Compound & Space group & Theory & Formation energy [eV atom⁻¹] \\
\hline
MnInF$_5$ & Pbam, no. 55 & ML-r2SCAN+U & -2.88 \\